Surrogate-model predictions

I4/mcm Nb5Si3(110) on Fm-3m Ni(100) was studied in ML-predicted r²SCAN+rVV10, where its work of separation W_sep equals 4.64 J/m2.
Fddd Ag2SO4(111) with a Fm-3m VN(100) overlayer was studied in ML-predicted r²SCAN+rVV10 (remark: this method failed a lab check: work of separation), where its work of separation W_sep equals 0.84 J/m2.
Within ML-predicted r²SCAN+rVV10, P-4m2 AlInAs2(001) [zincblende (100)] with an I4_1/amd YSi2(001) overlayer (remark: this method failed a lab check: work of separation) is found to have a work of separation W_sep of 1.27 J/m2.
Within ML-predicted r²SCAN+rVV10, P-3m1 SrZn2P2(10-11) with a Fm-3m RbF(100) overlayer is found to have a work of separation W_sep of 0.55 J/m2.
Fd-3m SrPd2(100) with a P4/mbm V3B2(201) overlayer was studied in ML-predicted r²SCAN+rVV10, where its work of separation W_sep equals 2.91 J/m2.
P6_3/mcm Hf5Ge3(10-10) with a Fd-3m LaRh2(100) overlayer was studied in ML-predicted r²SCAN+rVV10, where its work of separation W_sep equals 3.76 J/m2.
Cmcm DyCl3(001) with a Fd-3m YIr2(100) overlayer was studied in ML-predicted r²SCAN+rVV10 (remark: this method failed a lab check: work of separation), where its work of separation W_sep equals 1.19 J/m2.
Within ML-predicted r²SCAN+rVV10, Fm-3m CsF(100) with a P-6m2 LiPd(10-10) overlayer (remark: this method failed a lab check: work of separation) is found to have a work of separation W_sep of 0.71 J/m2.